Estimates for ideal, clean interfaces

Formula & Theory & Remark & Work of separation [J/m²] \\
\hline
Ti$_{2}$N(110) [P4$_{2}$/mnm]/AlInN$_{2}$(110) [Pmc2$_{1}$] [wurtzite (10-10)] stack & ML-predicted r²SCAN+rVV10 & this method failed a lab check: work of separation & 3.05 \\
R-3m NaHF2(01-12) on Fdd2 PtF4(110) & ML-predicted r²SCAN+rVV10 & - & 0.87 \\
Pd$_{4}$Se(100) [P$\bar{4}$2$_{1}$c]/Ca$_{3}$WO$_{6}$(10$\bar{1}$) [P2$_{1}$/c] stack & ML-predicted r²SCAN+rVV10 & this method failed a lab check: work of separation & 1.3 \\
Ir$_{2}$P(111) [Fm$\bar{3}$m]/Pt(110) [Fm$\bar{3}$m] stack & ML-predicted r²SCAN+rVV10 & - & 3.85 \\